Estimates from a network trained on simulations for materials that may not exist (not calculations):

monoclinic Bi2CaNaRbSr (C2), T = 300 K by ML-r2SCAN+rVV10 => wavenumber below which vibrational modes carry 90% of the heat current 62.0 1/cm